ML-r2SCAN+rVV10 predicts that MnCoTe2 in P3m1 has a ΔE_f of -0.22 eV atom⁻¹. ML-r2SCAN+rVV10 gives C18H12N2CdO4 in #12 an effective mass of electrons of 6.3 m0. ML-r2SCAN with HSE06 band edges predicts that Y2In on Ge(110) (remark: this method failed a lab check) has an electron barrier height of 0.53 eV. ML-PBEsol+U gives TaV3Ni2O12 in Pbam (remark: without LO-TO splitting) a highest phonon wavenumber at q = 0 (without LO–TO splitting) of 976 cm⁻¹. ML-r2SCAN meta-GGA predicts that Zn3Cu2IrPt4 in #14 has a ħω_p of 4.26 eV. ML-r2SCAN meta-GGA gives TiY on amorphous SiO2 (remark: a learned potential made the glass; this method failed a lab check) an eWF of 3.15 eV. ML-r2SCAN meta-GGA gives Ba16CuSi7Rh24 in #1 a ħω_p of 1.65 eV. ML-r2SCAN with HSE06 band edges predicts that CaGe on BeTe(001) (remark: this method failed a lab check) has an electron barrier height of 1.30 eV. ML-r2SCAN+rVV10 predicts that CoIrBi6 in #12 has a bulk modulus of 77 GPa. ML-r2SCAN+rVV10 with HSE06 band edges gives Cu-site Cr in KCuS in #62 (remark: further charges may be stable) a (+1/0) thermodynamic transition level above the valence band edge of 0.85 eV. ML-r2SCAN meta-GGA predicts that the (0001) surface of Sr6SnNb4O18 in R-3m (from the bulk band edges) has a VBM depth below vacuum of 5.38 eV. ML-r2SCAN+rVV10 predicts that Ca2ZnGa12S in #162 has a ΔE_f of -0.32 eV atom⁻¹. ML-r2SCAN meta-GGA predicts that the Ca3LaTa4 (103) surface in #139 has a vacuum work function of 2.83 eV. ML-r2SCAN meta-GGA predicts that MgBe4S5 in #187 has a ΔE_f of -1.19 eV atom⁻¹. ML-r2SCAN+rVV10 gives C12H14N2NiO4 in C2/c an effective mass of holes of 9.4 m0. ML-r2SCAN meta-GGA gives Zr6NiCu in #139 a ΔE_f of -0.09 eV atom⁻¹. ML-r2SCAN+U predicts that Ca2Mn(BO3)2 in #2 has a G-modulus of 43.7 GPa. ML-r2SCAN meta-GGA gives Ba4Al3V8Si7 in P3 a G-modulus of 34.9 GPa. ML-r2SCAN+rVV10 gives Hg2TeI2 in #198 an effective mass of holes of 1.95 m0. ML-r2SCAN meta-GGA gives Y3GeO5(OH)3 in #11 an effective mass of holes of 3.9 m0. ML-r2SCAN with HSE06 band edges gives Mn on V's site in GaVO4 in P3121 (remark: further charges may be stable) a (0/-1) thermodynamic transition level above the valence band edge of 3.55 eV. ML-r2SCAN+rVV10 predicts that 1L-GaTe in contact with Zr(0001) has a work per unit area to rigidly separate the interface of 2.22 J/m². ML-r2SCAN meta-GGA gives Y6Sc3Ti2Ir3Ru4 in #166 a ΔE_f of -0.65 eV atom⁻¹. ML-r2SCAN with HSE06 band edges gives H at an interstitial site in Ca2PdSnO6 in #14 (remark: further charges may be stable) a (+1/0) thermodynamic transition level above the valence band edge of 2.01 eV. ML-r2SCAN meta-GGA gives the niobium–cesium anti-site defect pair in Cs2NbF6 in #164 (charge: 0) an E_f (close antisite pair) of 5.62 eV. ML-r2SCAN+rVV10 gives C9H15CoNO7P2 in #9 an isotope-pure κ_ph at T = 300 K, averaged over directions (BTE, r2SCAN) of 1.39 W/mK. ML-r2SCAN meta-GGA predicts that SrBaSi in #62 has an isotope-pure κ_ph at T = 300 K, averaged over directions (BTE, r2SCAN) of 1.31 W/mK. ML-r2SCAN+rVV10 gives melt-quenched amorphous Ti0.61Sr0.26Zr0.08Nb0.05O1.765 (remark: a learned potential made the glass) a formation energy per atom (E_form) of -3.38 eV atom⁻¹. ML-r2SCAN meta-GGA gives Ta in Al at 750 K a ΔG_seg at grain boundaries of -0.31 eV. ML-r2SCAN+rVV10 with HSE06 band edges predicts that the TiO2-terminated BaTiO3(001)/CuPd(110) interface has an electron barrier height of 0.25 eV. ML-r2SCAN meta-GGA gives the YCrSiO5 (001) surface in #2 a surface formation energy of 1.40 J/m². ML-HSE06 hybrid DFT predicts that Be2GeO4 in #227 (remark: without LO-TO splitting) has a highest phonon wavenumber at q = 0 (without LO–TO splitting) of 921 cm⁻¹.